Surrogate-model predictions

ML-predicted r²SCAN+rVV10 gives the orthorhombic HfSi(001)/tetragonal PbTiO3(100) interface (remark: this method failed a lab check: work of separation) a work of separation of 1.7 J/m².
ML-predicted r²SCAN+rVV10 gives P63/mcm Zr5Si3(10-10) on Fm-3m Ir(111) a work of separation of 5.4 J/m².